Machine-learning estimates, not calculations

With ML-r2SCAN, we obtain for antimony interstitial migration in calcium difluoride (CaF2) [Fm-3m] (fluorite-type, charge state +1) a migration barrier of 1.21 eV.
With estimated r2SCAN, we obtain for arsenic interstitial migration in silicon(IV) oxide (SiO2) [P3221] (α-quartz, charge state 0) a migration barrier of 0.65 eV.
With surrogate HSE06, we obtain for vacancy-mediated hafnium diffusion on the gallium sublattice in gallium monophosphide (GaP) (charge state -2) a migration barrier of 2.14 eV.
Calculations on niobium interstitial migration in gallium(III) antimonide (GaSb) (charge state +2) with ML-r2SCAN yield a migration barrier of 1.45 eV.
With ML-estimated HSE06, we obtain for phosphorus interstitial migration in carborundum (SiC) [F-43m] (3C, charge state +1) a migration barrier of 1.88 eV.
Calculations on Ga migration by the interstitial mechanism in C [Fd-3m] (diamond-cubic, charge 0) with surrogate r2SCAN yield a migration barrier of 3.11 eV.
With estimated r2SCAN, we obtain for lanthanum interstitial migration in lithium metatantalate (LiTaO3) [R3c] (rhombohedral, charge state +3) a migration barrier of 3.06 eV.
Calculations on He migration by the interstitial mechanism in InP [F-43m] (zinc-blende, charge 0) with ML-predicted HSE06 yield a migration barrier of 0.79 eV.
Calculations on Cd migration by the vacancy mechanism in BAs [F-43m] (zinc-blende, on B's site, paired with a vacancy of B, charge -4) with ML-predicted r2SCAN yield a migration barrier of 3.94 eV.
Calculations on tellurium interstitial migration in moly disulfide (MoS2) [P63/mmc] (bulk 2H, charge state +1) with ML-estimated r2SCAN yield a migration barrier of 0.84 eV.
Calculations on vacancy-mediated carbon diffusion on the oxygen sublattice in magnesium monoxide (MgO) (charge state +2) with ML-HSE06 yield a migration barrier of 2.93 eV.
With ML-predicted HSE06, we obtain for zinc interstitial migration in hafnium(IV) silicate (HfSiO4) [I41/amd] (zircon-type, charge state +1) a migration barrier of 0.24 eV.